Values estimated by a neural network for known or invented materials (not first-principles results).

ML-DFT-r2SCAN run on amorphous Si86Ta14 oxide (remark: a learned potential made the glass) finished: formation energy = -2.93 eV/atom
ML-r2SCAN+rVV10 run on Co(0001) on ZnWO4(010) (wolframite structure) (remark: this method failed a lab check) finished: work of separation = 1.10 J/m²